Surrogate-model predictions

Q: What does ML-predicted r²SCAN+rVV10 give for cubic ScPt3(111) covered by cubic CoAl(100)?
A: The work of separation is 4.4 J/m^2.

Q: What does ML-predicted r²SCAN+rVV10 give for chalcopyrite CaGeN2(110) covered by CsCl-type NdCd(110) (remark: this method failed a lab check: work of separation)?
A: The work of separation is 2 J/m^2.

Q: What does ML-predicted r²SCAN+rVV10 give for cubic SrMg(111) covered by cubic Pd3Sn(111)?
A: The work of separation is 2.4 J/m^2.

Task: estimate the ML-predicted r²SCAN+rVV10 result for Pmn21 Cu2HgSiS4(010) on P63/mmc SrCuAs(0001).
Answer: work of separation 1 J/m^2

Task: estimate the ML-predicted r²SCAN+rVV10 result for rhombohedral Ca2AsI(0001) covered by hexagonal Ru(10-10) (remark: this method failed a lab check: work of separation).
Answer: work of separation 0.8 J/m^2

Q: What does ML-predicted r²SCAN+rVV10 give for rosiaite-type PbSb2O6(11-20) covered by kagome CoSn(0001) (remark: this method failed a lab check: work of separation)?
A: The work of separation is 2.5 J/m^2.

Q: What does ML-predicted r²SCAN+rVV10 give for rhombohedral Bi2Te3(0001) covered by rhombohedral Fe2O3(0001)?
A: The work of separation is 0.4 J/m^2.

Q: What does ML-predicted r²SCAN+rVV10 give for fluorite-type HgF2(100) covered by hexagonal Hf(0001) (remark: this method failed a lab check: work of separation)?
A: The work of separation is 5.9 J/m^2.

Task: estimate the ML-predicted r²SCAN+rVV10 result for orthorhombic IrGe(101) covered by fcc Co(111).
Answer: work of separation 3.7 J/m^2

Q: What does ML-predicted r²SCAN+rVV10 give for cubic Mo3Ga(110) covered by rhombohedral Ni3Se2(10-11)?
A: The work of separation is 3.2 J/m^2.

Task: estimate the ML-predicted r²SCAN+rVV10 result for tetragonal MoO2(001) covered by tetragonal Nb5Se4(100).
Answer: work of separation 0.6 J/m^2

Q: What does ML-predicted r²SCAN+rVV10 give for cubic KCl(100) covered by tetragonal KGa3(112)?
A: The work of separation is 0.3 J/m^2.